A machine-learned model estimated all of the following values to approximate the stated functional; they are not calculations or measurements. Some random noise has been added.

In the case of Ca on a host lattice site and Co at an interstitial site side by side in Si, the binding energy (cost of moving the two defects far apart, all species neutral) from ML-estimated HSE06 is 2.5 eV.
The short answer is that the ML-estimated HSE06 pair binding strength (energy by which the neutral pair lies below its separate neutral constituents) for the nearest-neighbour pair of the Cd_Ce substitutional defect and the Ta_i defect in fluorite CeO2 is 3.4 eV.
At the ML-estimated r2SCAN level, the energy of segregation (dopant at the optimal interface site minus dopant in the semiconductor) for the TiSi (FeB type)/Ge(110) heterointerface hosting the Ti interstitial (remark: an idealized interface) is about -3.0 eV.
[ML-estimated r2SCAN+rVV10] The work of separation for a layer of Cu(111) on a substrate of Mo2N(001) (anti-anatase structure) with 1/3 ML of Al sandwiched between them (remark: this method has passed no lab check, and failed one on pairs that react) is 3.02 J/m2.
The table lists the ML-estimated HSE06 binding energy (neutral pair relative to its separate neutral parts, positive if bound) for a defect pair in SnO with Li at an interstitial site next to an extra Fe atom between lattice sites as about 0.63 eV.
Turning to substitutional Au on the Sn site next to an empty O lattice site in litharge-type SnO, the ML-estimated HSE06 neutral binding energy (referenced to the two isolated neutral defects, positive if pairing is favoured) amounts to 1.7 eV.
[ML-estimated r2SCAN] The relaxed film-substrate work of separation for Au(111) bonded to HfN(110) (rock salt structure) with 3.5 atoms/nm² of O in between (remark: not checked against measurements) is 0.8 J/m2.
In the case of the nearest-neighbour configuration of Si occupying one O site and a single W interstitial in bixbyite Y2O3, the binding energy (neutral pair relative to its separate neutral parts, positive if bound) from ML-estimated HSE06 is 3.83 eV.
Question: For the Cd-on-Si substitution and Pt at an interstitial site on neighbouring sites in Si (Fd-3m), what is the binding energy (drop in energy from two distant neutral defects to one neutral pair) in ML-estimated HSE06? Answer: 2.0 eV.
When a single Pd atom replacing Ga immediately neighbouring a vacant As site in In0.5Ga0.5As, with In and Ga in alternate (001) planes (the real alloy is mostly random) is treated with ML-estimated HSE06, the pairing energy (isolated neutral defects minus neutral pair, positive if bound) is 0.69 eV.
Density functional theory with ML-estimated r2SCAN puts the segregation energy (energy change on moving the dopant from inside the semiconductor to its most stable interface site) for an extra Cl atom between lattice sites at the boundary between SiGe(110) and a film of W (remark: an idealized interface) at -2.62 eV.
Method: ML-estimated r2SCAN; property: bulk-to-interface transfer energy (dopant energy at the best interface site minus that in the semiconductor); structure: Ru at an interstitial site at the Si(110) face beneath a layer of Au (remark: an idealized interface); value: -1.3 eV.
In this work, the relaxed work of separation (impurity left on the energetically preferred surface) for the Ag(111)/N-ended Ta2N(11-21) (ε-Fe2N structure) boundary decorated with 6.9 atoms/nm² of Cl (remark: not checked against measurements) at the ML-estimated r2SCAN level is 0.2 J/m².
If ML-estimated r2SCAN is used for a single Mn interstitial at the junction of TiAl3 and Si(111) (remark: an idealized interface), the resulting minimum segregation energy (interface minus semiconductor interior, at the most favourable site) is about -3.2 eV.
